Machine-learned estimates follow: all values approximate what the named method would give, and none is a calculation or measurement. Some random noise has been added.

For Ir(001) deposited over F at a dose of 7.9e14 cm^-2 on fluorite-type CaF2(111) (remark: this method failed a lab check: a work of adhesion's change between two substrates), the estimated r2SCAN+rVV10 relaxed adhesion energy (work per area to split the interface, minimized over which surface keeps the impurity) is 0.8 J m⁻².
The estimated r²SCAN number for the relaxed adhesion energy (work per area to split the interface, minimized over which surface keeps the impurity) of Sn(100)/rhenium diboride-type ReB2(11-20) with 9.8e14 atoms/cm² of Zr between film and substrate (remark: not checked against measurements) is 2.6 J m⁻².
For the Au(111)/Mo-terminated rhombohedral MoB2-type MoB2(0001) junction incorporating 9.1 Cl atoms per square nanometre (remark: not checked against measurements), the work of separation expected from estimated r²SCAN is 0.0 J m⁻².
In the case of Cr(110) on HfO2(111) (baddeleyite type) with F at an areal density of 14.4 nm^-2 where the two meet (remark: not checked against measurements), the relaxed work of separation (cost per unit area of detaching the film, with the impurity on the more favourable face) from estimated r²SCAN is about 0.4 J m⁻².
The estimated r²SCAN value of the interfacial work of separation for an interface holding F at a dose of 9.0e14 cm^-2 between RuAl(110) and Sr-terminated orthorhombic perovskite-type SrHfO3(101) (remark: not checked against measurements) is about 1.25 J m⁻².
